According to ML-r2SCAN, Hf2Au on BAs(110) has an interface energy of 0.44 J/m².